Machine-learning estimates, not calculations

Crystal & Theory & Work of separation W_sep [J m-2] \\
\hline
cubic Co (100) on top of tetragonal MnPt (101) & surrogate r2SCAN+rVV10 & 4.07 \\
rhombohedral La₄Ti₃O₁₂ (0001) on top of rhombohedral IrF₃ (0001) & surrogate r2SCAN+rVV10 & 2.14 \\
Pm-3m ErMg(100) on P42/mnm CrO2(110) & surrogate r2SCAN+rVV10 & 4.76 \\
cubic HfC (100) on top of hexagonal Be (0001) & surrogate r2SCAN+rVV10 & 2.05 \\